Machine-learning estimates for possibly hypothetical materials.

Within ML-r2SCAN with HSE06 band edges, an O vacancy in YPO4 [I4_1/a] (remark: further charges may be stable) is found to have a transition level above valence band (+1/0) of 2.88 eV.

Pb2Br3F [C2/m] was studied in ML-HSE06 hybrid DFT, where its predicted band gap equals 3.72 eV.

Within ML-r2SCAN with HSE06 band edges, P at the S position in GaKS2 [R-3m] (remark: further charges may be stable) is found to have a transition level above valence band (0/-1) of 1.32 eV.

Within ML-r2SCAN meta-GGA, HfZr/Al2O3 (remark: a learned potential made the glass) is found to have a unrelaxed work of separation of 3.79 J/m².

Within ML-HSE06 hybrid DFT, Ge26H36V4O6 [P-1] is found to have a predicted band gap of 1.75 eV.

an InN (11-20)/WC (10-10) junction was studied in ML-r2SCAN+rVV10 (remark: this method failed a lab check), where its work of separation equals 2.37 J/m².

MgZrO3 [Imma] was studied in ML-r2SCAN meta-GGA, where its electronic permittivity equals 3.74.

Cl at the O position in Mo3GaLiO8 [P3m1] was studied in ML-HSE06 hybrid DFT (remark: further charges may be stable), where its transition level above valence band (+1/0) equals 1.81 eV.

Pt4Br7F9 [P2] was studied in ML-r2SCAN meta-GGA, where its bulk modulus equals 17.0 GPa.

a CoSi (100)/CaF2 (111) junction was studied in ML-r2SCAN+rVV10 (remark: this method failed a lab check), where its work of separation equals 0.59 J/m².

Within ML-r2SCAN with HSE06 band edges, interstitial O in VAcO4 [Cmcm] (remark: further charges may be stable) is found to have a transition level above valence band (+1/0) of 1.35 eV.

The (011) surface of Ta7V7MoPoO40 [Cm] (from the bulk band edges) was studied in ML-HSE06 hybrid DFT, where its ionization energy equals 9.59 eV.

Nb on Hf's site in Hf3ZrO8 [I-42m] was studied in ML-DD-RSH-CAM (remark: further charges may be stable), where its transition level above valence band (0/-1) equals 4.90 eV.

Within ML-r2SCAN meta-GGA, amorphous SiO2/HfO2 with an oxide layer of 50% La and 50% Zr (remark: a learned potential made the glass; this method failed a lab check; the HfO2 is largely crystalline) is found to have a threshold shift of -0.400 V.

Within ML-HSE06 hybrid DFT, FrCrP2S7 [P3c1] is found to have an energy of formation of -0.68 eV/atom.

Au3Pd5Sb [P31m] was studied in ML-r2SCAN+rVV10, where its bulk modulus equals 168 GPa.